Compound	Space group	System	Method	Remark	Result
CsHf2V3O12	Cm	(201) surface	ML-DFT (r2SCAN)	-	valence band maximum below the vacuum level 7.03 eV
melt-quenched amorphous Fe86Ta11Ni3	-	-	ML-DFT (r2SCAN)	a learned potential made the glass; the modulus is about 15% above a fully relaxed glass's	Young's modulus (Y) 149 GPa
cubic CdS(110) on top of rhombohedral Ba2BiSbO6(10-14)	-	-	ML-r2SCAN+rVV10 with HSE06 band edges	-	valence band offset E_v(CdS) − E_v(Ba2BiSbO6) -0.18 eV
AlN(10-10) with an AuGa2 overlayer	-	-	ML-DFT (r2SCAN)	-	interface energy 1.73 J/m²
AgMg2AlSe4	#121	(211)-oriented surface, from the bulk band edges	ML-DFT (r2SCAN)	-	valence band maximum below the vacuum level 6.38 eV
Lu5Cu2Nb	I4/mcm	-	ML-DFT (r2SCAN)	-	K_0 69 GPa
IrO2(110) covered by Zr(0001)	-	-	ML-r2SCAN+rVV10	this method failed a lab check	work of separation (WoS) 5.95 J/m²
zinc blende-structured SiC(110) covered by Pd(001)	-	-	ML-r2SCAN+rVV10 with HSE06 band edges	-	n-type Schottky barrier 0.94 eV
Fm-3m CoSi2(111) on I4/mcm Ba3SiO5(112)	-	-	ML-r2SCAN+rVV10 with HSE06 band edges	this method failed a lab check	n-type Schottky barrier 4.25 eV
Ni(111)/WSe2 monolayer junction	-	-	ML-r2SCAN+rVV10 with HSE06 band edges	this method failed a lab check	n-type Schottky barrier 0.83 eV
Cr4TiN5	I4/m	-	ML-DFT (r2SCAN)	-	resistivity ρ at 300 K 51 μΩ-cm
MgTa2O4	#58	-	ML-r2SCAN, quasi-harmonic to first order	-	mean linear thermal expansion coefficient at room temperature from r2SCAN 6.1 ×10⁻⁶ K⁻¹
Si0.09375Ge0.90625/AlP on AlAs0.25P0.75(001)	-	-	ML-HSE06 with spin–orbit coupling	this method failed a lab check	valence band offset E_v(Si0.09375Ge0.90625) − E_v(AlP) 1.76 eV
Ta4N5	#87	V_N migration, path: the easiest	ML-r2SCAN on a learned potential's paths	-	barrier height for migration 3.40 eV
Ca6YSc(BO3)6	R-3	-	ML-DFT (r2SCAN)	-	ε(0) 12.5
LaCuTeS	P21/c	N on S's site, in the growth that favours it most	ML-r2SCAN with HSE06 band edges	further charges may be stable	formation energy with the Fermi level at midgap 2.25 eV